Surrogate-model predictions for materials that may not exist:

ML-r2SCAN meta-GGA predicts that trigonal ScAsO4 (scandium orthoarsenate) (P3m1) has a r2SCAN-BTE orientationally averaged lattice thermal conductivity at room temperature in the isotopically pure limit of 8.0 W/mK.
ML-r2SCAN meta-GGA gives monoclinic Y2ZnO4 (C2/m) (at 300 K) an isotopically pure lattice thermal conductivity of 3.3 W/mK.
ML-r2SCAN meta-GGA gives cubic ZnLu2Se4 (Fd-3m) (at 300 K) an isotopically pure lattice thermal conductivity of 4.7 W/mK.
ML-r2SCAN+U+rVV10 predicts that orthorhombic CrMgF7 (Imma) (at 300 K) has an isotopically pure lattice thermal conductivity of 1.96 W/mK.
ML-r2SCAN meta-GGA predicts that triclinic Al11S15N (P1) (at 300 K) has an isotopically pure lattice thermal conductivity of 9.3 W/mK.
ML-r2SCAN+U gives trigonal IrMnSrO6 (P312) (at 300 K) an isotopically pure lattice thermal conductivity of 7.0 W/mK.
ML-r2SCAN+rVV10 predicts that orthorhombic Cd2Mg2P2Se7O (Pnnm) (at 300 K) has an isotopically pure lattice thermal conductivity of 1.16 W/mK.
ML-r2SCAN meta-GGA predicts that monoclinic CaNaKGeS4 (Cc) has a r2SCAN-BTE orientationally averaged lattice thermal conductivity at room temperature in the isotopically pure limit of 0.89 W/mK.
ML-r2SCAN+rVV10 gives rhombohedral ordered Ga0.5Al0.5Ge2As (R3m) (temperature: 300) a r2SCAN-BTE orientationally averaged lattice thermal conductivity at room temperature in the isotopically pure limit of 38 W/mK.
ML-r2SCAN+rVV10 gives orthorhombic RhLaS3 (Pnma) (at 300 K) an isotopically pure lattice thermal conductivity of 5.9 W/mK.
ML-r2SCAN+U predicts that monoclinic CoZn2AsO6 (C2/c) (at 300 K) has an isotopically pure lattice thermal conductivity of 16.3 W/mK.
ML-r2SCAN meta-GGA gives CaAl2O4 (P2) (at 300 K) an isotopically pure lattice thermal conductivity of 3.4 W/mK.
ML-r2SCAN meta-GGA gives Zn2GeS4 (I-42m) a r2SCAN-BTE orientationally averaged lattice thermal conductivity at room temperature in the isotopically pure limit of 12.6 W/mK.
ML-r2SCAN meta-GGA gives Ca2BN2H (P21/m) a r2SCAN-BTE orientationally averaged lattice thermal conductivity at room temperature in the isotopically pure limit of 4.9 W/mK.
ML-r2SCAN+rVV10 gives orthorhombic CdZn2Te3 (Imm2) (temperature: 300) a r2SCAN-BTE orientationally averaged lattice thermal conductivity at room temperature in the isotopically pure limit of 7.3 W/mK.
ML-r2SCAN+U gives rhombohedral Mo5SnCrMn2O12 (R3m) (at 300 K) an isotopically pure lattice thermal conductivity of 7.3 W/mK.
ML-r2SCAN meta-GGA predicts that orthorhombic Sn3ZnHf4O15 (C2221) (temperature: 300) has a r2SCAN-BTE orientationally averaged lattice thermal conductivity at room temperature in the isotopically pure limit of 6.2 W/mK.
ML-r2SCAN meta-GGA predicts that AgScTe2 (R3m) (temperature: 300) has a r2SCAN-BTE orientationally averaged lattice thermal conductivity at room temperature in the isotopically pure limit of 1.32 W/mK.
ML-r2SCAN+U gives orthorhombic ordered Na2CoSn0.4Ge0.6O4 (Pmn21) (at 300 K) an isotopically pure lattice thermal conductivity of 3.8 W/mK.
ML-r2SCAN+rVV10 gives tetragonal BeCu2GeTe4 (I-4) a r2SCAN-BTE orientationally averaged lattice thermal conductivity at room temperature in the isotopically pure limit of 12.8 W/mK.
ML-r2SCAN+rVV10 predicts that monoclinic TcO3F (technetium trioxide fluoride) (P21/c) (at 300 K) has an isotopically pure lattice thermal conductivity of 1.56 W/mK.
ML-r2SCAN meta-GGA predicts that tetragonal Be2GeCN4 (I-4) has a r2SCAN-BTE orientationally averaged lattice thermal conductivity at room temperature in the isotopically pure limit of 93 W/mK.
ML-r2SCAN+rVV10 predicts that monoclinic Te3Mo3Pb2Se5 (Cm) (at 300 K) has an isotopically pure lattice thermal conductivity of 2.76 W/mK.
ML-r2SCAN meta-GGA gives monoclinic Ag3Ga4Sb3P12 (C2/c) a r2SCAN-BTE orientationally averaged lattice thermal conductivity at room temperature in the isotopically pure limit of 2.52 W/mK.